These calculated values have been blurred a little, so none is exact

Crystal, Symmetry, Case, Theory, Remark, Result
SiO2, P3221, "Li migration by the interstitial mechanism, α-quartz, charge +1", approximate HSE06, -, migration barrier (along [0 0 1]) 0.12 eV
YOF, R-3m, "Be migration by the vacancy mechanism, rhombohedral, on Y's site, paired with a vacancy of Y, charge -4", approximate HSE06, "The guest and the vacancy have formal charges of one sign, so they may repel, and be kept together only by the definition; The lowest form's or the saddle's largest moves, in the smaller cell and then in HSE06, add up to over 0.8 Å, so HSE06's value is less sure", migration barrier (within the (0 0 1) plane) 2.08 eV
hafnon (HfSiO4), -, Al-on-Si substitution adjacent to the O vacancy, approximate HSE06, -, transition level above valence band (0/-1) 4.33 eV
ZB GaAs, -, Cu-on-Ga substitution adjacent to a Ga antisite on the As site, approximate HSE06, Cu_Ga–Ga_As can rearrange into a lower defect, binding energy (positive if they attract) (between neutral defects) 1.52 eV
ordered zinc-blende SiGe, -, "Hf diffusing interstitially, q = +1, unpaired electrons: 3", approximate r²SCAN, "If the spin changes on the way, to 1 unpaired electrons, the barrier in r2SCAN could be as low as 1.88 eV; If the spin changes on the way, to 1 unpaired electrons, the barrier in HSE06 could be as low as 1.95 eV", migration barrier (in all three dimensions) 2.64 eV
HfZrO4, Pc, "Sr on Hf's site next to Ti on Hf's site, an ordered alloy", approximate HSE06, the host may rearrange around Sr_Hf–Ti_Hf(+1); a lower state of Sr_Hf–Ti_Hf(+1) may be missing; the host may rearrange around Sr_Hf–Ti_Hf(0), transition level below conduction band (+1/0) 5.09 eV
monoclinic HfO2, "P2_1/c, no. 14", F-on-O substitution adjacent to a Nb-on-Hf substitution, approximate HSE06, some electrons of F_O–Nb_Hf(-3) may be the host's own, binding energy (positive if they attract) (F_O(-1) + Nb_Hf(-1) + e⁻ → F_O–Nb_Hf(-3)) 0.72 eV
tungstenite (WS2), "P6_3/mmc, no. 194", Re-on-W substitution adjacent to the S vacancy, approximate HSE06, -, transition level above valence band (0/-1) 1.17 eV
CdTe, F-43m, "Ni migration by the interstitial mechanism, zinc-blende, charge +1, unpaired electrons: 1", approximate r²SCAN, "The search reached its limit of time before it had tried every likely hop, so a lower path is likelier than usual", migration barrier (in all three dimensions) 0.23 eV
c-Si, -, substitutional In adjacent to a Si self-interstitial, approximate HSE06, -, binding energy (positive if they attract) (In_Si(-1) + Si_i(+2) → In_Si–Si_i(+1)) 0.96 eV
zinc-blende AlAs, -, Te-on-As substitution adjacent to the Al vacancy, approximate HSE06, v_Al can rearrange into a lower defect, binding energy (positive if they attract) (between neutral defects) 3.08 eV
baddeleyite (ZrO2), -, F-on-O substitution adjacent to a Ti-on-Zr substitution, approximate HSE06, -, transition level above valence band (+1/0) 3.54 eV